Values estimated by a neural network for real and hypothetical materials.

- FeCo2Si on Ge(111): ML-r²SCAN with HSE06 band edges (remark: this method failed a lab check) Schottky barrier height for electrons 0.6 eV
- orthorhombic silver metaniobate (Pmma, #51), (001) facet: ML-DFT-r2SCAN VBM depth below vacuum 6.2 eV
- KNb0.25Ta0.75O3/SrTi0.25Sn0.75O3 heterojunction on a (001) SrTiO3 substrate: an ML model of a dielectric-dependent hybrid+SOC (remark: this method failed a lab check) hole barrier from KTa0.75Nb0.25O3 into SrSn0.75Ti0.25O3 0.2 eV
- Pm-3n Nb3Pt(110) on Pnma MoO3(100): ML-r²SCAN+rVV10 (remark: this method failed a lab check) work per unit area to separate the interface into two free surfaces 3.8 J m-2
- Sc6PdCu5 (R3m): ML-DFT-r2SCAN plasma frequency 4.2 eV
- Ti2AlN(10-10) on a BaGeF6(01-12) substrate: ML-r²SCAN+rVV10 with HSE06 band edges (remark: this method failed a lab check) Schottky barrier height for electrons 1.2 eV
- amorphous Si34Se29Te37: ML-r²SCAN+rVV10 (remark: a learned potential made the glass) elastic modulus (E) 15 GPa
- 1L ZrS2 supported on PdTe2: ML-r²SCAN+rVV10 rigid work of separation 0.3 J m-2
- orthorhombic BaAl4Sn4SeS10 (Pna21, #33), temperature: 300: ML-DFT-r2SCAN isotopically pure average lattice thermal conductivity at 300 K (r2SCAN, BTE) 0.8 W/(m·K)
- orthorhombic PtSiS (Pca21, #29), v_S, in the growth that favours it most: ML-r²SCAN with HSE06 band edges (remark: further charges may be stable) midgap formation energy 2.4 eV
- hexagonal Ni5P2 (P63cm, #185): ML-DFT-r2SCAN compression modulus 210 GPa
- BiGaO3/AgTaO3 heterojunction on a (001) KNbO3 substrate: an ML model of a dielectric-dependent hybrid+SOC (remark: this method failed a lab check) hole barrier from BiGaO3 into AgTaO3 0.2 eV
- monoclinic MgV4O11 (C2/m, #12), (101) facet: ML-DFT-r2SCAN VBM depth below vacuum 8.6 eV
- Pd(001) deposited on tugarinovite-structured MoO2(010): ML-r²SCAN+rVV10 (remark: this method failed a lab check) reversible work per unit area to separate the interface into two free surfaces 1.4 J m-2
- Ge(111) covered by AuCu3: ML-r²SCAN with HSE06 band edges (remark: this method failed a lab check) Schottky barrier height for electrons 0.6 eV
- Cu(110) on a BaCu2O2(100) substrate: ML-r²SCAN+rVV10 with HSE06 band edges (remark: this method failed a lab check) Schottky barrier height for electrons 1.0 eV
- Fr8Tl3Ta2O6F9 (I4mm): ML-DFT-r2SCAN ion-clamped dielectric constant (r²SCAN) 3.1
- 1L PtS2 supported on Ni(111): ML-r²SCAN+rVV10 with HSE06 band edges (remark: this method failed a lab check) Schottky barrier height for electrons 1.2 eV
- rhombohedral ZnSbO3Cl (R-3, #148): ML-DFT-HSE06 ΔE_f -1.3 eV atom⁻¹
- monoclinic K3ZnBr2NF7 (Cm, #8): ML-r²SCAN+rVV10 modulus of elasticity in shear 10 GPa
- tetragonal Y9Al6RePd18Pt2 (P4/mmm, #123), v_Al^{0}, Al-rich: ML-DFT-r2SCAN ΔE_f 2.4 eV
- orthorhombic La2AsSiSe5 (Pnma, #62): ML-DFT-r2SCAN predicted VBM–CBM gap 1.1 eV
- Br in Pd at 550 K: ML-DFT-r2SCAN ΔG_seg (bulk → GB) -0.8 eV
- amorphous W-doped Ga2O3 (3 cation % W): ML-DFT-r2SCAN (remark: a learned potential made the glass) ε_s 11